Machine-learning estimates, not calculations

* rock salt MgO, complex of a boron-for-magnesium substitution and a manganese-for-magnesium substitution (B_Mg–Mn_Mg): ML-estimated HSE06 binding energy (positive if they attract) (B_Mg(0) + Mn_Mg(-1) → B_Mg–Mn_Mg(-1)) 1.61 eV
* C (space group Fd-3m), complex of arsenic on a lattice site and a lithium interstitial (As_C–Liᵢ): ML-predicted HSE06 binding energy (positive if they attract) (Fermi level at the valence band's top) -1 eV
* rhombohedral YOF (space group R-3m), arsenic hopping between interstitial positions, 3+ charge state: ML-r2SCAN migration barrier 1.74 eV
* diamond cubic Si, complex of indium on a lattice site and zinc on a lattice site (In_Si–Zn_Si): surrogate HSE06 binding energy (positive if they attract) (In_Si(0) + Zn_Si(+1) → In_Si–Zn_Si(+1)) 1.47 eV
* ordered zinc blende Si₀.₅Ge₀.₅ (space group F-43m), ruthenium hopping between interstitial positions, 1+ charge state: surrogate HSE06 migration barrier 0.95 eV
* diamond-cubic Ge, complex of oxygen on a lattice site and silicon on a lattice site (O_Ge–Si_Ge): ML-predicted HSE06 binding energy (positive if they attract) (between neutral defects) 0.48 eV
* rutile SnO₂, complex of the oxygen vacancy and a carbon interstitial (V_O–Cᵢ): surrogate HSE06 binding energy (positive if they attract) (v_O(+1) + C_i(0) → v_O–C_i(+1)) 1.76 eV
* wurtzite ZnO (space group P63mc), Ba on Zn's site next to Se on O's site: ML-estimated HSE06 (remark: shallow levels aren't counted) transition level above valence band (+1/0) 0.54 eV
* 4H-SiC (space group P63mc), Ge on C's site next to Mg on Si's site: surrogate HSE06 binding energy (positive if they attract) (Ge_C(0) + Mg_Si(0) → Ge_C–Mg_Si(0)) 1.12 eV
* HfSiO4 (space group I41/amd), Ga on Hf's site next to La on Si's site: surrogate HSE06 (remark: shallow levels aren't counted) transition level below conduction band (+1/0) 6.56 eV
* HfO₂ (space group Pca2₁), complex of a nickel-for-hafnium substitution and a tungsten-for-hafnium substitution (Ni_Hf–W_Hf): ML-HSE06 binding energy (positive if they attract) (Ni_Hf(0) + W_Hf(+2) → Ni_Hf–W_Hf(+2)) 0.32 eV
* Sc2O3 (space group Ia-3), Cd migration by the interstitial mechanism, bixbyite, charge +2: estimated r2SCAN migration barrier 1.34 eV
* bixbyite In₂O₃, complex of a beryllium-for-indium substitution and a titanium-for-indium substitution (Be_In–Ti_In): ML-estimated HSE06 (remark: shallow levels aren't counted) transition level below conduction band (+2/+1) 1.96 eV
* beta-Si₃N₄, complex of the nitrogen vacancy and the nitrogen vacancy (V_N–V_N): ML-estimated HSE06 (remark: shallow levels aren't counted) transition level below conduction band (0/-1) 2.47 eV
* InGaZnO₄ (space group P2/m), complex of a lanthanum-for-indium substitution and the zinc vacancy (La_In–V_Zn), ordered alloy: ML-predicted HSE06 binding energy (positive if they attract) (La_In(0) + v_Zn(+1) → La_In–v_Zn(+1)) 0.31 eV
* wurtzite GaN, complex of a calcium-for-gallium substitution and an yttrium-for-gallium substitution (Ca_Ga–Y_Ga): ML-estimated HSE06 binding energy (positive if they attract) (between neutral defects) -0.01 eV
* rhombohedral perovskite LaAlO₃, complex of a molybdenum-for-lanthanum substitution and a tin-for-lanthanum substitution (Mo_La–Sn_La): estimated HSE06 (remark: shallow levels aren't counted) transition level above valence band (-2/-3) 5.11 eV
* bulk 2H-WS₂ (space group P6₃/mmc), tin hopping between interstitial positions, neutral charge state: ML-r2SCAN migration barrier 1.15 eV
* zinc blende GaSb (space group F-43m), zirconium hopping between interstitial positions, 4+ charge state: estimated r2SCAN migration barrier 1.71 eV
* zinc blende CdTe (space group F-43m), vanadium hopping between interstitial positions, 3+ charge state: ML-r2SCAN migration barrier 1.07 eV
* zinc blende InP (space group F-43m), platinum hopping between interstitial positions, neutral charge state: ML-estimated r2SCAN migration barrier 0.75 eV
* zinc blende GaAs, complex of a copper-for-gallium substitution and a nickel-for-gallium substitution (Cu_Ga–Ni_Ga): surrogate HSE06 binding energy (positive if they attract) (Cu_Ga(-2) + Ni_Ga(-1) → Cu_Ga–Ni_Ga(-3)) -0.49 eV
* monoclinic ZrO₂ (space group P2₁/c), complex of an iron-for-zirconium substitution and an iron interstitial (Fe_Zr–Feᵢ): ML-estimated HSE06 binding energy (positive if they attract) (between neutral defects) 3.45 eV
* alpha-quartz SiO2 (space group P3221), S on O's site next to Se on O's site: ML-estimated HSE06 binding energy (positive if they attract) (between neutral defects) 0.14 eV